Surrogate-model predictions

Mo₃Ga(110) on TaIr₃(100) was studied in ML-predicted r²SCAN+rVV10, where its work per unit area to separate the interface into two free surfaces equals 5.59 J m⁻².
CoPt(001) on FeAs₂(101) was studied in ML-predicted r²SCAN+rVV10 (remark: this method failed a lab check: work of separation), where its work per unit area to separate the interface into two free surfaces equals 3.37 J m⁻².
Within ML-predicted r²SCAN+rVV10, Ti₃Se₄(10-10) on 4H SiC(11-20) (remark: this method failed a lab check: work of separation) is found to have a work per unit area to separate the interface into two free surfaces of 1.5 J m⁻².
Nb(110) on top of ZrSiO₄(100) (zircon structure) was studied in ML-predicted r²SCAN+rVV10 (remark: this method failed a lab check: a work of adhesion's change between two substrates), where its reversible work per unit area to separate the interface into two free surfaces equals 1.63 J m⁻².
Within ML-predicted r²SCAN+rVV10, SiGe(110) on rhombohedral LaAlO₃(01-12) is found to have a work per unit area to separate the interface into two free surfaces of 1.16 J m⁻².
Within ML-predicted r²SCAN+rVV10, R-3m Bi(01-12) on Fm-3m CoSi2(110) is found to have a work per unit area to separate the interface into two free surfaces of 1.35 J m⁻².
Within ML-predicted r²SCAN+rVV10, HoMg(100) on cubic LaAlO₃(100) (remark: this method failed a lab check: work of separation) is found to have a work per unit area to separate the interface into two free surfaces of 3.16 J m⁻².
MnPt(110) on AgAlS₂(101) was studied in ML-predicted r²SCAN+rVV10 (remark: this method failed a lab check: work of separation), where its work per unit area to separate the interface into two free surfaces equals 1.6 J m⁻².
Within ML-predicted r²SCAN+rVV10, P63/mmc Ta2AlC(0001) on F-43m BP(111)A (remark: this method failed a lab check: work of separation) is found to have a work per unit area to separate the interface into two free surfaces of 4.62 J m⁻².
V₃Si(100) on Co₂FeAl(111) was studied in ML-predicted r²SCAN+rVV10, where its work per unit area to separate the interface into two free surfaces equals 4.96 J m⁻².
ScSb(100) on Te₂SO₇(010) was studied in ML-predicted r²SCAN+rVV10 (remark: this method failed a lab check: work of separation), where its work per unit area to separate the interface into two free surfaces equals 0.35 J m⁻².
Al(111) on top of LaAlO₃(11−20) (rhombohedral perovskite structure) was studied in ML-predicted r²SCAN+rVV10 (remark: this method failed a lab check: a work of adhesion's change between two substrates), where its reversible work per unit area to separate the interface into two free surfaces equals 1.19 J m⁻².